Crystal; Space group; Case; Method; Remark; Result
tetragonal AgAlS2 (101) grown on hexagonal MoTe2 (0001); -; -; ML-r2SCAN+rVV10 with HSE06 band edges; -; hole barrier from AgAlS2 into MoTe2 -1.04 eV
CaxPb1−xHfO3 (x = 0.5)/LaAlO3 heterojunction grown on NaTa0.75Nb0.25O3(001); -; -; an ML model of a dielectric-dependent hybrid + spin-orbit coupling; this method failed a lab check; electron barrier from Ca0.5Pb0.5HfO3 into LaAlO3 0.02 eV
TiB/F-terminated diamond (110) stack; -; -; ML-r2SCAN; -; γ_int -3.37 J/m2
Ni2CuGa; P-3m1, #164; -; ML-r2SCAN; -; shear elastic modulus 66 GPa
Im-3m Li(110) on P63/mmc InGaO3(10-10); -; -; ML-r2SCAN+rVV10; this method failed a lab check; work of separation (WoS) 2.51 J/m2
CaV63N64; Fm-3m; -; ML-r2SCAN; -; predicted energy gap 0.00 eV
ZnxCd1−xSe (x = 0.1875)/HgxMg1−xSe (x = 0.5) heterojunction grown on InP(001); -; -; ML-HSE06 + spin-orbit coupling; this method failed a lab check; electron barrier from Zn0.1875Cd0.8125Se into Hg0.5Mg0.5Se -0.17 eV
Y5LuGe4; P4/m; -; ML-r2SCAN; -; shear elastic modulus 51 GPa
InxAl1−xAs (x = 0.4375)/Cd0.375Mg0.625S0.3125Se0.6875 heterojunction grown on In0.9375Ga0.0625As(001); -; -; ML-HSE06 + spin-orbit coupling; this method failed a lab check; hole barrier from In0.4375Al0.5625As into Cd0.375Mg0.625S0.3125Se0.6875 1.26 eV
amorphous Si51Hf29Ta20 oxide; -; -; ML-r2SCAN+rVV10; a learned potential made the glass; density 5.12 g/cc
amorphous As39Se38Ta23; -; -; ML-r2SCAN; a learned potential made the glass; zero-frequency dielectric constant 16.0
Ra2Hf2Si3O12; P213; -; ML-r2SCAN; -; high-frequency dielectric constant ε_∞ (r2SCAN) 3.19
MnOFe; Pmmn, #59; -; ML-HSE06; -; predicted energy gap 0.00 eV
Nb2In7N; R-3m, #166; -; ML-PBEsol; -; shear elastic modulus 21.3 GPa
FePdB; Fmmm; (113) surface; ML-r2SCAN; -; E_ads(H) from r2SCAN -0.53 eV
amorphous Te64As14Sn14Zn8; -; -; ML-r2SCAN with HSE06's shift; "a learned potential made the glass; this method failed a lab check"; predicted optical band gap (Tauc) 0.46 eV
LaY3Mg6; P2_1/m, #11; neutral vacancy on the La sublattice (VLa), La-rich; ML-r2SCAN; -; energy of formation 1.86 eV
Ga14Cu3AgPd21; I4/mmm, #139; -; ML-r2SCAN; -; bulk modulus B 162 GPa
ScIn3 on AlGaN2(10-10); -; -; ML-r2SCAN with HSE06 band edges; this method failed a lab check; electron Schottky barrier 1.44 eV
TaCuB4; P6/mmm, #191; -; ML-r2SCAN; -; plasma energy 4.41 eV
TiBe2MoIrRh2; Pm, #6; -; ML-PBEsol; -; shear elastic modulus 113 GPa
La3Pd20Si6; Fm-3m, #225; -; ML-r2SCAN; -; shear elastic modulus 38.2 GPa
Ir3PtAl4; R3, #146; -; ML-r2SCAN; -; bulk modulus B 220 GPa
MgSe/InP on InP(001); -; -; ML-HSE06 + spin-orbit coupling; this method failed a lab check; hole barrier from MgSe into InP -1.34 eV
bilayer AcI3; -; -; ML-r2SCAN+rVV10; this method failed a lab check; reversible work of separation per unit interface area 0.207 J/m2
BPSe3; P-3, #147; -; ML-HSE06; -; predicted energy gap 2.21 eV
fluorite-type PtIn2 (111) on rhombohedral MoS2 (0001); -; -; ML-r2SCAN+rVV10; this method failed a lab check; work of separation (WoS) 0.50 J/m2
orthorhombic CaAg (010)/cubic InAs (110) interface, coincidence cell 2; -; -; ML-r2SCAN+rVV10 with HSE06 band edges; this method failed a lab check; electron Schottky barrier -0.38 eV
SrTiPd2Y2; I-42d; -; ML-r2SCAN; -; shear elastic modulus 18.2 GPa
amorphous SnO2-MgO (molar ratio 55:45); -; -; ML-r2SCAN+rVV10; a learned potential made the glass; formation energy per atom (E_form) -2.19 eV/atom
Hf3Ir3As2P; P-62m, #189; -; ML-r2SCAN+rVV10; -; enthalpy of formation -0.96 eV/atom
NbPtSi on c-BN(001); -; -; ML-r2SCAN; -; γ_int 4.18 J/m2